Machine-learning estimates, not calculations

Calculations on vanadium replacing Si neighboring vanadium replacing C in 4H-SiC with surrogate hybrid DFT (HSE06) yield a binding energy (positive if they attract) (vanadium_C(0) + vanadium_Si(0) → vanadium_C–vanadium_Si(0)) of 1.58 eV.
With ML-estimated HSE06, we obtain for the Cd_Hf-Mg_Hf pair in monoclinic HfO2 (P21/c) (remark: shallow levels aren't counted) a location of ε(-1/-2) above the valence band edge of 1.39 eV.